Rough figures, taken from calculations and perturbed at random

Compound	Space group	Case	Method	Remark	Result
α-Al2O3	-	Zr on the Al site beside a Ti atom occupying an Al site	approximate HSE06	-	E(0/-1) − E_VBM 6.52 eV
monoclinic Ga2O3	-	substitutional N on the O sublattice beside Be replacing a Ga atom	approximate HSE06	-	E(-1/-2) − E_VBM 3.47 eV
wurtzite AlN	P63mc	Li on Al's site next to Sc on Al's site	approximate HSE06	-	transition level for 0/-1 relative to the VBM 1.55 eV
α-quartz SiO2	-	nearest-neighbour pair of the C-on-O substitution and interstitial K	approximate HSE06	C_O–K_i(+2) may not be converged	ε(+2/+1) referenced to the valence band edge 1.7 eV
Hf0.5Zr0.5O2 in hafnia's polar orthorhombic form, with Hf and Zr in alternate (001) planes	-	W_Hf-Y_Zr complex	approximate HSE06	-	-1/-2 level relative to the VBM 4.89 eV